These calculated values have been blurred a little, so none is exact.

The value we adopt for the approximate r²SCAN+rVV10 with HSE06 band edges conduction band offset (top layer relative to the bottom layer) of a WTe2/HfS2 van der Waals heterostructure (remark: unreliable, as it has next to no gap) is 1.16 eV.
Evaluating the conduction band offset (top layer relative to the bottom layer) for an YOBr/ZrSSe van der Waals heterostructure with approximate r²SCAN+rVV10 with HSE06 band edges gives 2.8 eV.
Note that the approximate r²SCAN+rVV10 with HSE06 band edges conduction band offset (top layer relative to the bottom layer) for Mo0.5W0.5Te2 on PtSe2 is about 0.0 eV.
Applied to WSTe on PtS2 (remark: unreliable, as it has next to no gap), approximate r²SCAN+rVV10 with HSE06 band edges gives the conduction band offset (top layer relative to the bottom layer) as 1.42 eV.
[approximate r²SCAN+rVV10 with HSE06 band edges] The conduction band offset (top layer relative to the bottom layer) for a BiClTe/GaS van der Waals heterostructure is -1.11 eV.
Next is MgI2 on Mo0.5W0.5Se2, where approximate r²SCAN+rVV10 with HSE06 band edges puts the conduction band offset (top layer relative to the bottom layer) at 1.32 eV.
Question: For YOBr on In2Se3-oct, what is the conduction band offset (top layer relative to the bottom layer) in approximate r²SCAN+rVV10 with HSE06 band edges? Answer: 3.29 eV.
Question: For InSe on SnSe, what is the conduction band offset (top layer relative to the bottom layer) in approximate r²SCAN+rVV10 with HSE06 band edges? Answer: -0.85 eV.
